Properties predicted by machine learning (not simulated directly)

1. Ga2HgPb3S7 (space group #186): ML-r2SCAN+rVV10 and r2SCAN maximum squared thickness-shear coupling factor 2.5 %
2. Ag2AlInTe4 (space group #82): ML-r2SCAN+rVV10 and r2SCAN maximum squared thickness-shear coupling factor 0.8 %
3. BiF2KO4S (space group #19): ML-DFT (r2SCAN) maximum squared thickness-shear coupling factor 2.2 %
4. Al2F2HgO8Sr5 (space group #42): ML-DFT (r2SCAN) maximum squared thickness-shear coupling factor 1.4 %
5. CaCd4Se5 (space group #82): ML-r2SCAN+rVV10 and r2SCAN maximum squared thickness-shear coupling factor 4.5 %
6. BaGeHgSe4 (space group #40): ML-r2SCAN+rVV10 and r2SCAN maximum squared thickness-shear coupling factor 1.1 %
7. GeO12S3Zn (space group #161): ML-DFT (r2SCAN) maximum squared thickness-shear coupling factor 1.5 %
8. AgAlGeS4 (space group #82): ML-r2SCAN+rVV10 and r2SCAN maximum squared thickness-shear coupling factor 2.4 %